Y3Rh4Ge4 in Immm was studied in ML-PBEsol, where its rigidity modulus equals 62 GPa.